Surrogate-model predictions:

Q: What does ML-DFT (r2SCAN) give for Ba<sub>2</sub>WO<sub>3</sub>F<sub>4</sub> [Cc] (at 300 K)?
A: The κ<sub>lat</sub> without phonon-isotope scattering is 1.20 W m-1 K-1.

Task: estimate the ML-DFT (r2SCAN) result for BaCaCuO3 [C2/m] (at 300 K).
Answer: κ<sub>lat</sub> without phonon-isotope scattering 4.7 W m-1 K-1

Q: What does ML-DFT (r2SCAN) give for MgB<sub>2</sub>C<sub>2</sub> [P-3m1] (at 300 K)?
A: The κ<sub>lat</sub> without phonon-isotope scattering is 51 W m-1 K-1.

Q: What does ML-DFT (r2SCAN) give for YErO<sub>3</sub> [Pnma]?
A: The r2SCAN-BTE orientationally averaged lattice thermal conductivity at room temperature in the isotopically pure limit is 1.75 W m-1 K-1.

Task: estimate the ML-DFT (r2SCAN) result for NaGeTaO5 [P21/c] (at 300 K).
Answer: κ<sub>lat</sub> without phonon-isotope scattering 2.76 W m-1 K-1

Task: estimate the ML-r2SCAN+rVV10 result for Na<sub>2</sub>CeScSe<sub>4</sub> [P2/m] (at 300 K).
Answer: κ<sub>lat</sub> without phonon-isotope scattering 3.09 W m-1 K-1

Q: What does ML-DFT (r2SCAN) give for K<sub>2</sub>LiPO<sub>4</sub> [C2/m]?
A: The r2SCAN-BTE orientationally averaged lattice thermal conductivity at room temperature in the isotopically pure limit is 1.33 W m-1 K-1.

Task: estimate the ML-DFT (r2SCAN) result for Hf<sub>3</sub>Pt<sub>3</sub>Au<sub>2</sub>O<sub>12</sub> [Cm] (at 300 K).
Answer: κ<sub>lat</sub> without phonon-isotope scattering 8.3 W m-1 K-1

Q: What does ML-r2SCAN+rVV10 give for LaCuI4 [P4/nbm] (at 300 K)?
A: The κ<sub>lat</sub> without phonon-isotope scattering is 0.88 W m-1 K-1.

Q: What does ML-DFT (r2SCAN) give for K<sub>2</sub>PtC<sub>2</sub> [P-3m1] (at 300 K)?
A: The κ<sub>lat</sub> without phonon-isotope scattering is 8.4 W m-1 K-1.

Q: What does ML-r2SCAN+rVV10 give for Sr<sub>3</sub>GeSe<sub>4</sub> [C2/m] (at 300 K)?
A: The κ<sub>lat</sub> without phonon-isotope scattering is 1.11 W m-1 K-1.

Task: estimate the ML-DFT (r2SCAN) result for CdZnO<sub>2</sub> [Pbca] (temperature: 300).
Answer: r2SCAN-BTE orientationally averaged lattice thermal conductivity at room temperature in the isotopically pure limit 5.2 W m-1 K-1

Q: What does ML-DFT (r2SCAN) give for Ra8Ge8IrPt7O48 [P312] (at 300 K)?
A: The κ<sub>lat</sub> without phonon-isotope scattering is 3.6 W m-1 K-1.

Task: estimate the ML-DFT (r2SCAN) result for NaPb2IO6 [Pmm2] (temperature: 300).
Answer: r2SCAN-BTE orientationally averaged lattice thermal conductivity at room temperature in the isotopically pure limit 0.98 W m-1 K-1

Task: estimate the ML-DFT (r2SCAN) result for Mg2Nb2InAgO9 [R-3] (at 300 K).
Answer: κ<sub>lat</sub> without phonon-isotope scattering 2.58 W m-1 K-1

Q: What does ML-DFT (r2SCAN) give for Gd<sub>2</sub>HgS<sub>4</sub> [Pnma]?
A: The r2SCAN-BTE orientationally averaged lattice thermal conductivity at room temperature in the isotopically pure limit is 1.35 W m-1 K-1.

Task: estimate the ML-DFT (r2SCAN) result for NaGaO<sub>2</sub> [Pna2<sub>1</sub>] (temperature: 300).
Answer: r2SCAN-BTE orientationally averaged lattice thermal conductivity at room temperature in the isotopically pure limit 9.8 W m-1 K-1

Task: estimate the ML-DFT (r2SCAN) result for CaLaGa<sub>3</sub>O<sub>7</sub> [Cmm2].
Answer: r2SCAN-BTE orientationally averaged lattice thermal conductivity at room temperature in the isotopically pure limit 1.45 W m-1 K-1

Q: What does ML-DFT (r2SCAN) give for SrCaFeCoSO<sub>3</sub> [C2] (at 300 K)?
A: The κ<sub>lat</sub> without phonon-isotope scattering is 2.71 W m-1 K-1.

Task: estimate the ML-r2SCAN+rVV10 result for Tl2B2S5 [Cmcm] (temperature: 300).
Answer: r2SCAN-BTE orientationally averaged lattice thermal conductivity at room temperature in the isotopically pure limit 0.50 W m-1 K-1

Task: estimate the ML-DFT (r2SCAN) result for PbHf<sub>3</sub>Se<sub>8</sub> [Immm].
Answer: r2SCAN-BTE orientationally averaged lattice thermal conductivity at room temperature in the isotopically pure limit 3.03 W m-1 K-1

Q: What does ML-r2SCAN+rVV10 give for CuTaN<sub>2</sub> [I-42d]?
A: The r2SCAN-BTE orientationally averaged lattice thermal conductivity at room temperature in the isotopically pure limit is 6.4 W m-1 K-1.

Task: estimate the ML-DFT (r2SCAN) result for K2UTiO6 [Fm-3m] (at 300 K).
Answer: κ<sub>lat</sub> without phonon-isotope scattering 5.6 W m-1 K-1

Task: estimate the ML-r2SCAN+rVV10 result for Ba3SnI2 [C2/c].
Answer: r2SCAN-BTE orientationally averaged lattice thermal conductivity at room temperature in the isotopically pure limit 0.99 W m-1 K-1

Task: estimate the ML-r2SCAN+rVV10 result for HfPdO<sub>3</sub> [R-3].
Answer: r2SCAN-BTE orientationally averaged lattice thermal conductivity at room temperature in the isotopically pure limit 9.7 W m-1 K-1

Task: estimate the ML-DFT (r2SCAN) result for Mg<sub>3</sub>In(BO<sub>3</sub>)<sub>3</sub> [R-3] (at 300 K).
Answer: κ<sub>lat</sub> without phonon-isotope scattering 8.7 W m-1 K-1

Task: estimate the ML-r2SCAN+rVV10 result for Li2 Mg1 Si1 Te4 [Imm2] (for T = 300 K).
Answer: κ<sub>lat</sub> without phonon-isotope scattering 3.8 W m-1 K-1

Q: What does ML-DFT (r2SCAN) give for Ba<sub>2</sub>ScSbO<sub>6</sub> [P2<sub>1</sub>/c] (at 300 K)?
A: The κ<sub>lat</sub> without phonon-isotope scattering is 3.7 W m-1 K-1.

Task: estimate the ML-DFT (r2SCAN) result for Cd<sub>5</sub>(BO<sub>3</sub>)<sub>3</sub>F [Cm] (at 300 K).
Answer: κ<sub>lat</sub> without phonon-isotope scattering 1.42 W m-1 K-1

Task: estimate the ML-DFT (r2SCAN) result for LiZnPO4 [I-4] (at 300 K).
Answer: κ<sub>lat</sub> without phonon-isotope scattering 7.5 W m-1 K-1

Task: estimate the ML-DFT (r2SCAN) result for Li<sub>2</sub>CdGeTe<sub>3</sub>Se [Cm].
Answer: r2SCAN-BTE orientationally averaged lattice thermal conductivity at room temperature in the isotopically pure limit 2.76 W m-1 K-1

Q: What does ML-DFT (r2SCAN) give for Tl<sub>3</sub>YBi<sub>2</sub>S<sub>6</sub> [Ima2]?
A: The r2SCAN-BTE orientationally averaged lattice thermal conductivity at room temperature in the isotopically pure limit is 0.67 W m-1 K-1.